Estimates, from a fitted model

For each compound: ML-estimated band gap [eV]; ML-estimated highest phonon frequency [cm⁻¹]; ML-estimated thermal conductivity [W/(m K)]
Al0.85Ga0.15As0.93Sb0.07 (F-43m) | 1.97 386 14.2
Sn0.88Al0.12O2 | 4.09 819 26.6
SiHg2O4 | 3.30 960 2.37
Ga0.3Se1.7Sn | 1.14 235 0.78
Li10N2.55B0.45Br | 2.44 800 2.86
K8.5Rb0.5CeS6 (I4/m) | 2.51 248 1.27
Ba3InSb3 | 0.57 164 0.77
BiGeV0.04P0.96O6 | 3.88 1106 2.18
Ca3CdGaInTe7 | 1.32 237 0.64
CuNi(CO)4 | 2.40 1970 5.1
potassium auride (KAu) | 1.78 101 4.94
HfS1.57Se0.43 (P-3m1) | 1.74 324 5.8
Ba3Ge1.1Sb1.9O8 | 3.36 811 1.36
In1.5Ga0.5CuS3.5 | 1.63 375 1.97
ZnO0.4S0.6 | 2.97 504 7.2
K3B4.5In1.5ClO10 | 4.86 1395 2.14
Na5ScO4 | 4.05 523 4.58
KCd4In5Te12 | 1.33 198 0.76
Zn0.1Mg1.9Pb | 0.15 227 2.30
K3Bi2Br9 | 2.63 190 0.331
BaLu2SiSe6 (P1) | 2.32 415 0.77
Sm4InBiS9 | 1.82 348 0.64
Cs2ZnGe3Se7.94S0.06 | 2.27 343 0.61
Cd0.8Ni0.2O (P63mc) | 2.10 479 4.43
Cd0.05In0.97Te0.03As0.95 | 0.54 220 8.1
Al0.5Ga2.5Fe | 0.35 366 4.01
Ba0.97Sr0.03La2ZnO5 | 4.73 624 1.81
LiEu0.2Be0.8H3 | 2.61 1774 4.78
GeTe0.94Se0.06 | 0.66 158 1.42
Cs2PbCr2O8 | 2.31 907 1.00
P1.88As0.12O3 | 5.08 1258 3.00
Bi3ClSe3.2Zr0.8 | 0.60 226 0.65